Neural-network predictions (not calculations):

| Formula | Space group | System | Theory | Remark | Result |
|---|---|---|---|---|---|
| (PbO)0.58(HfO2)0.22(TiO2)0.2 glass | - | - | ML-r²SCAN+rVV10 | a learned potential made the glass | Young's modulus (Y) 50 GPa |
| Ba5La4Dy4Mn2Ge2O21 | P21/c | (110) surface | ML-r²SCAN+U | 4f levels left out | ionisation energy 3.2 eV |
| Y2LaN3 | P61 | - | ML-r2SCAN | - | electronic contribution to the dielectric constant from r2SCAN 6.9 |
| barium tin oxide | Pm-3m | H-on-O substitution | ML-HSE06 | further charges may be stable | (+/0) charge transition level above the VBM 2.5 eV |
| film of hexagonal CaIn2P2(10-10) on face-centered cubic Rh(111) | - | - | ML-r²SCAN+rVV10 | this method failed a lab check | separation work 2.1 J/m2 |
| C2/c SnNb2O6(100) on P-3m1 BaMg2Sb2(0001) | - | - | ML-r²SCAN+rVV10 with HSE06 band edges | - | barrier height for holes going from SnNb2O6 to BaMg2Sb2 -1.7 eV |
| α-Al(110) on half-Heusler NbFeSb(110) | - | - | ML-r²SCAN+rVV10 with HSE06 band edges | this method failed a lab check | Φ_Bn 0.5 eV |
| Os3Rh(001) surface | Pmmm | - | ML-r2SCAN | - | surface energy γ 3.1 J/m2 |
| RbNp(PO4)2 | P-3 | - | ML-r2SCAN | - | effective mass of a hole (m*_h) 10 m₀ |
| W5B4C3 | P-6m2 | C vacancy migration, path: the easiest | ML-r²SCAN on a learned potential's paths | - | migration energy 3.9 eV |
| SrCaPH | P21/c | - | ML-r²SCAN+rVV10 | - | ΔH_f -1.1 eV per atom |
| CdCu2GeTe2Se2 | C2 | F interstitial | an ML model of the study of a defect (r²SCAN+rVV10, against HSE06's band edges) | further charges may be stable | defect formation energy for a midgap Fermi level, minimized over the allowed atomic chemical potentials 1.1 eV |